According to ML-DFT-HSE06, monoclinic KInFeSb6P4 (space group No. 7) has an estimated E_gap of 0.95 eV.

At the ML-HSEsol level, BaMn11Zn12Se24 (space group Pm) shows an estimated E_gap of 2.44 eV.

According to ML-DFT-HSE06, MgZnPd2S (space group P-3m1) has an estimated E_gap of 0.00 eV.

At the ML-DFT-HSE06 level, monoclinic C7H8ClN3O4 (space group No. 9) shows an estimated E_gap of 3.66 eV.

According to ML-DD-r2SCANH, RuHgO3 (space group R-3c) has an estimated E_gap of 0.54 eV.

At the ML-DFT-HSE06 level, monoclinic BaMgWF7 (space group No. 14) shows an estimated E_gap of 3.81 eV.

At the ML-DFT-HSE06 level, monoclinic CaV3O8 (space group No. 5) shows an estimated E_gap of 2.32 eV.

At the ML-DFT-HSE06 level, trigonal Ca2Ga9Ni4SnRu (space group No. 156) shows an estimated E_gap of 0.00 eV.

At the ML-DFT-HSE06 level, trigonal CdBr2 (space group No. 156) shows an estimated E_gap of 3.90 eV.

According to ML-DFT-HSE06, trigonal Li2ZnSeS (space group No. 156) has an estimated E_gap of 2.90 eV.

At the ML-DFT-HSE06 level, rhombohedral Cu2HgIn (space group No. 160) shows an estimated E_gap of 0.00 eV.

At the ML-DFT-HSE06 level, RbLi11TaSb3S16 (space group P21) shows an estimated E_gap of 3.26 eV.